# Machine-learning estimates for possibly hypothetical materials

| Crystal | Symmetry | Case | Functional | Remark | E_vac − E_VBM [eV] |
|---|---|---|---|---|---|
| CaBa2Sb2 | P-3m1 | (10-11) surface | ML-r²SCAN+rVV10 | - | 3.04 |
| NiPdMnMo₄B₇N₇SeS₇Br₃Cl₃ | P-3 | (0001) surface plane | ML-r²SCAN+rVV10 | - | 5.92 |
| Y₂GeO₅ | I4₁md | (001) surface plane | ML-r²SCAN | - | 5.73 |
| Sr₂AuN | R3m | (10-14) surface plane | ML-r²SCAN | - | 2.93 |
| C₇H₆N₂ | P2₁ | (22-1) surface plane | ML-r²SCAN+rVV10 | - | 5.37 |
| Mn2Ti3O8 | C2/m | (001) surface | ML-r²SCAN | - | 5.44 |
| La₃N₂Cl₃ | Cmcm | (113) surface plane | ML-r²SCAN+rVV10 | - | 4.17 |
| BaMn₂Se₃ | Cmcm | (041) surface plane | ML-r²SCAN+rVV10 | - | 4.72 |
| Na₃AlF₆ | R-3 | (01-12) surface plane | ML-r²SCAN | - | 7.56 |
| Na3GaB4O9 | P21/m | (11-2) surface | ML-r²SCAN | - | 5.61 |
| LiBa₂BiO | P4/mmm | (111) surface plane | ML-r²SCAN+rVV10 | - | 2.77 |
| Li3RuN5O16 | Cm | (101) surface | ML-r²SCAN | - | 6.35 |
| SiH4Se4 | I-4 | (110) surface | ML-r²SCAN | - | 6.19 |
| CdTiN₂ | I-42d | (110) surface plane | ML-r²SCAN | - | 4.64 |
| AlPoI | Pnma | (100) surface | ML-r²SCAN | - | 5.91 |
| Sc₁₈GeTe₂₈ | R3 | (01-12) surface plane | ML-r²SCAN+rVV10 | - | 5.15 |
| TlCd₂InTe₄ | Pmn2₁ | (211) surface plane | ML-r²SCAN | - | 5.37 |
| Cs₁₄Co₂₀P₂O₄₃ | P-1 | (001) surface plane | ML-r²SCAN+U+rVV10 | - | 4.02 |
| CaMn₄SiPt₃S₁₆ | Pmn2₁ | (110) surface plane | ML-r²SCAN | - | 5.49 |
| SrSO₄ | Cmcm | (100) surface plane | ML-r²SCAN+rVV10 | - | 7.38 |
| RbSH·H2O | Cmc21 | (100) surface | ML-r²SCAN | - | 5.11 |
| Ba2LaTaO6 | C2/m | (31-1) surface | ML-r²SCAN | - | 5.32 |
| Tb2SeS2 | Immm | (101) surface | ML-r²SCAN | 4f levels left out | 5.90 |
| Ag₂MgGeO₄ | I-42m | (001) surface plane | ML-r²SCAN+rVV10 | - | 5.31 |
| HgB₄O₇ | Pmn2₁ | (010) surface plane | ML-r²SCAN | - | 7.14 |
| AgNi3(PO4)(P2O7) | P21/c | (100) surface | ML-r²SCAN+U | - | 6.97 |
| Li₃BiO₃ | R-3 | (01-12) surface plane | ML-r²SCAN+rVV10 | - | 4.52 |
| Cr₂FeSnF₁₄ | P6₃mc | (11-20) surface plane | ML-r²SCAN+rVV10 | - | 8.77 |
| YAgZrSe₄ | P4₁22 | (210) surface plane | ML-r²SCAN | - | 5.51 |
| Y₂Be₂SiO₇ | C2/c | (001) surface plane | ML-r²SCAN | - | 6.33 |
| NbGa₇Sb₈ | F-43m | (331) surface plane | ML-r²SCAN | - | 4.62 |
| Li4US5 | I4/m | (001) surface | ML-r²SCAN+rVV10 | - | 5.64 |